Estimated by a model fitted to DFT

- P6/mmm TaB2(0001) on Im-3m Na(111): ML-estimated r2SCAN+rVV10 work of separation per unit area 1.54 J/m²
- Fm-3m ErSb(100) on Fm-3m LiF(100): ML-estimated r2SCAN+rVV10 (remark: this method failed a lab check: work of separation) work of separation per unit area 0.35 J/m²
- Ta3B2(100) (P4/mbm)/tantalum oxynitride (11-1) (P2_1/c) interface: ML-estimated r2SCAN+rVV10 (remark: this method failed a lab check: work of separation) work of separation per unit area 3.58 J/m²
- nickel(II) sulfide (10-11) (R3m)/molybdenum phosphide (0001) (P-6m2) interface: ML-estimated r2SCAN+rVV10 work of separation per unit area 3.66 J/m²
- I4/mmm Pt2Si(100) on Pm-3m ScRh3(100): ML-estimated r2SCAN+rVV10 work of separation per unit area 3.78 J/m²
- P-3m1 Sc2C(10-10) on R3m MoS2(0001): ML-estimated r2SCAN+rVV10 (remark: this method failed a lab check: work of separation) work of separation per unit area 1.74 J/m²
- YPd3(111) (Pm-3m)/carbon(0001) (P6_3/mmc) interface: ML-estimated r2SCAN+rVV10 work of separation per unit area 0.65 J/m²
- lead chloride (001) (Pnma)/barium aluminate (0001) (P6_322) interface: ML-estimated r2SCAN+rVV10 work of separation per unit area 0.93 J/m²
- cobalt monoboride (210) (Pnma)/potassium peroxide (110) (Cmce) interface: ML-estimated r2SCAN+rVV10 (remark: this method failed a lab check: work of separation) work of separation per unit area 1.14 J/m²
- beryllium(0001)/baddeleyite-structured zirconia(−111) interface: ML-estimated r2SCAN+rVV10 (remark: this method failed a lab check: a work of adhesion's change between two substrates) interface separation energy 1.21 J/m²
- I4/mcm CoSn2(110) on Pnma YFeO3(110): ML-estimated r2SCAN+rVV10 (remark: this method failed a lab check: work of separation) work of separation per unit area 1.33 J/m²
- osmium(0001)/Ti-terminated Ti2AlN(0001) interface: ML-estimated r2SCAN+rVV10 (remark: this method has passed no lab check, and failed one on pairs that react) interface separation energy 5.99 J/m²
- silver(111)/tantalum disilicide (10−11) interface: ML-estimated r2SCAN+rVV10 (remark: this method has passed no lab check, and failed one on pairs that react) interface separation energy 2.29 J/m²
- aluminum arsenide (111)B (F-43m)/cadmium diarsenide (100) (I4_122) interface: ML-estimated r2SCAN+rVV10 work of separation per unit area 1.21 J/m²
- tungsten ditelluride (001) (Pmn2_1)/tantalum carbide (100) (Fm-3m) interface: ML-estimated r2SCAN+rVV10 work of separation per unit area 0.89 J/m²
- P6/mmm YbSi2(10-11) on P63/mcm Zr5Ge3(10-10): ML-estimated r2SCAN+rVV10 work of separation per unit area 2.54 J/m²